Estimates, from a fitted model

Columns: ML-estimated bandgap [eV]; ML-estimated bulk modulus [GPa]; ML-estimated volume per atom [Å³]; ML-estimated heat conductivity [W m⁻¹ K⁻¹]
Cs5MnSn2Br3Cl12 is 3.29, 13.0, 31.2, 0.52
Cs2GeI5.9Br0.1 is 1.28, 11.3, 42.8, 0.39
rhombohedral NdPCdS (No. 160) is 1.81, 70, 24.0, 2.5
Rb4GeS4 is 3.17, 18.5, 31.7, 0.73
Ta3IO4 is 0.90, 113, 15.27, 4.9
La2Te2Zn0.15S0.85 is 1.43, 55, 30.5, 0.9
Mn6H2N4O17 is 3.28, 51, 11.24, 1.8
Ag0.2Na0.8H4CNO2 is 3.73, 19.1, 9.92, 1.4
Li11Si2As3O17 is 6.07, 68, 10.30, 3.0
Ca2.98Sr0.02O4 is 4.84, 108, 13.75, 5.3
SbF5 is 6.38, 14.2, 15.06, 2.6
Gd1.88Y0.12SeO2 is 3.59, 107, 17.90, 4.3
CoNi2O3 is 3.38, 181, 9.35, 14
Te2Fe0.05Os0.95 is 0.28, 134, 21.9, 4.3
Gd2ScCrO6 is 3.43, 179, 11.96, 3.0
Pb0.92Sr0.08Se is 0.36, 51, 29.0, 1.2
Na0.41K0.59AsSe2 is 1.89, 17.6, 28.4, 0.9
Sr0.1Eu0.9Te is 2.00, 39.1, 35.5, 1.6
monoclinic AlKS2 (No. 15) is 4.45, 25.1, 25.3, 2.4
Al1.2Tl0.8Se2.2 is 2.22, 26.4, 26.9, 0.68
Sr3MgSb2S9 is 2.06, 40.6, 24.7, 0.9
Sr0.141Mn0.799Si0.82In2.02O5 is 2.90, 133, 12.54, 2.7
Nd2Nb2Bi2O11 is 3.25, 111, 14.07, 1.3
CuBNa0.03Li0.97O is 1.85, 90, 9.73, 9